Estimated by a model fitted to DFT

CuAu-I ordered InGaAs2, Mg on Ga's site next to interstitial Co, an ordered alloy by ML-predicted HSE06 => binding energy for all-neutral constituents 1.11 eV
zinc-blende CdTe, Mg-on-Cd substitution and the O-on-Te substitution side by side by ML-estimated HSE06 => fixed-charge binding energy for Mg_Cd(0) + O_Te(0) → Mg_Cd–O_Te(0) 0.33 eV